| Crystal | Symmetry | Functional | Hole mass (in the ab plane) [m_e] |
|---|---|---|---|
| TmBi₂O₄Br | P4/mmm | ML-r2SCAN meta-GGA | 0.93 |
| HgYI3 | R-3 | ML-r²SCAN+U+rVV10 | 0.96 |
| zero-dimensional perovskite Cs₄SnBr₆ | - | ML-r²SCAN+rVV10 | 7.3 |
| Zn2B3CrO8 | R-3m | ML-r²SCAN+U | 4.8 |
| Rb3Y3HfS8 | P42/nnm | ML-r2SCAN meta-GGA | 0.64 |
| LiTlMgBr₄ | I-4 | ML-r²SCAN+U+rVV10 | 2.38 |
| La₂CoGaO₆ | R-3 | ML-r2SCAN meta-GGA | 4.2 |
| YSeBr | P3m1 | ML-r²SCAN+rVV10 | 1.49 |
| KBa2InTe3 | R3m | ML-r²SCAN+rVV10 | 1.79 |
| CsYVCl₆ | P-31c | ML-r²SCAN+U+rVV10 | 41 |
| Sr3P6O6N8 | P-3 | ML-r2SCAN meta-GGA | 1.49 |
| ordered Cs₁.₅K₀.₅RuO₄ | P-3m1 | ML-r2SCAN meta-GGA | 23.0 |